According to ML-r²SCAN+rVV10, amorphous P37Al33Zn30 oxide (remark: a learned potential made the glass) has a formation energy E_f of -2.56 eV per atom. According to ML-r²SCAN+rVV10, a-(Ta2O5)0.585(Ga2O3)0.302(ZrO2)0.113 (remark: a learned potential made the glass) has a formation energy E_f of -2.79 eV per atom. At the ML-r²SCAN+rVV10 level, a-(SiO2)0.78(P2O5)0.134(B2O3)0.085 (remark: a learned potential made the glass) shows a formation energy E_f of -2.74 eV per atom. At the ML-DFT-r2SCAN level, Co91Hf9 metallic glass (at.%) (remark: a learned potential made the glass) shows a formation energy E_f of 0.02 eV per atom. According to ML-r²SCAN+rVV10, a-(Ta2O5)0.364(Al2O3)0.289(ZnO)0.347 (remark: a learned potential made the glass) has a formation energy E_f of -2.87 eV per atom. At the ML-r²SCAN+rVV10 level, a-Sb37Te39Se24 (at.%) (remark: a learned potential made the glass) shows a formation energy E_f of -0.07 eV per atom. At the ML-DFT-r2SCAN level, amorphous Fe59Co20B21 (remark: a learned potential made the glass) shows a formation energy E_f of 0.01 eV per atom. According to ML-r²SCAN+rVV10, a-GeO2 (remark: a learned potential made the glass) has a formation energy E_f of -1.70 eV per atom. According to ML-r²SCAN+rVV10, amorphous Si21Ge17Se41Ta21 (remark: a learned potential made the glass) has a formation energy E_f of -0.37 eV per atom. At the ML-r²SCAN+rVV10 level, a-Al17.3Si12.7P5.3O64.7 (remark: a learned potential made the glass) shows a formation energy E_f of -2.97 eV per atom. According to ML-r²SCAN+rVV10, a-Al0.46Mg0.36Zr0.18O0.765N0.43 (remark: a learned potential made the glass) has a formation energy E_f of -2.46 eV per atom. According to ML-r²SCAN+rVV10, a-(SiO2)0.933(B2O3)0.026(CaO)0.041 (remark: a learned potential made the glass) has a formation energy E_f of -2.97 eV per atom. According to ML-r²SCAN+rVV10, a-Si72B28 (at.%, 2.897 g/cm3) (remark: a learned potential made the glass) has a formation energy E_f of 0.33 eV per atom. At the ML-r²SCAN+rVV10 level, amorphous Si60Ti22Ca18 oxide (remark: a learned potential made the glass) shows a formation energy E_f of -3.12 eV per atom. According to ML-r²SCAN+rVV10, amorphous Sn48In42Co10 oxide (remark: a learned potential made the glass) has a formation energy E_f of -1.78 eV per atom. According to ML-r²SCAN+rVV10, a-(Al2O3)0.62(B2O3)0.26(La2O3)0.12 (remark: a learned potential made the glass) has a formation energy E_f of -3.14 eV per atom. According to ML-r²SCAN+rVV10, a-In36As36Te13Se15 (at.%) (remark: a learned potential made the glass) has a formation energy E_f of -0.22 eV per atom. At the ML-r²SCAN+rVV10 level, amorphous Y59Ta41 oxide (remark: a learned potential made the glass) shows a formation energy E_f of -3.55 eV per atom. According to ML-r²SCAN+rVV10, a-Si21Al10Nb3.4O65.6 (remark: a learned potential made the glass) has a formation energy E_f of -2.99 eV per atom. According to ML-r²SCAN+rVV10, a-Ge31Sb29Se40 (at.%) (remark: a learned potential made the glass) has a formation energy E_f of -0.05 eV per atom. At the ML-r²SCAN+rVV10 level, a-(ZrO2)0.67(HfO2)0.266(Al2O3)0.064 (remark: a learned potential made the glass) shows a formation energy E_f of -3.63 eV per atom. At the ML-r²SCAN+rVV10 level, a-(SiO2)0.728(BaO)0.185(La2O3)0.087 (remark: a learned potential made the glass) shows a formation energy E_f of -3.20 eV per atom. According to ML-r²SCAN+rVV10, amorphous Ti78Co14Zr8 oxide (remark: a learned potential made the glass) has a formation energy E_f of -3.17 eV per atom. According to ML-r²SCAN+rVV10, a-(Nb2O5)0.575(SiO2)0.425 (remark: a learned potential made the glass) has a formation energy E_f of -2.86 eV per atom. At the ML-r²SCAN+rVV10 level, amorphous Si78Nb22 oxide (remark: a learned potential made the glass) shows a formation energy E_f of -2.94 eV per atom. At the ML-r²SCAN+rVV10 level, a-(SiO2)0.78(Nb2O5)0.22 (remark: a learned potential made the glass) shows a formation energy E_f of -2.91 eV per atom. According to ML-r²SCAN+rVV10, amorphous Zn54Hf21In15W10 oxide (remark: a learned potential made the glass) has a formation energy E_f of -2.24 eV per atom. According to ML-r²SCAN+rVV10, a-(SiO2)0.4(ZrO2)0.35(HfO2)0.25 (remark: a learned potential made the glass) has a formation energy E_f of -3.36 eV per atom. According to ML-DFT-r2SCAN, Co65Au23Ni12 metallic glass (at.%) (remark: a learned potential made the glass) has a formation energy E_f of 0.14 eV per atom. According to ML-r²SCAN+rVV10, amorphous Al65Zr19La9Ti7 oxide (remark: a learned potential made the glass) has a formation energy E_f of -3.38 eV per atom. According to ML-r²SCAN+rVV10, a-Ge17Sb6Te32Se45 (at.%) (remark: a learned potential made the glass) has a formation energy E_f of -0.07 eV per atom. According to ML-r²SCAN+rVV10, a-(SiO2)0.68(GeO2)0.32 (remark: a learned potential made the glass) has a formation energy E_f of -2.57 eV per atom.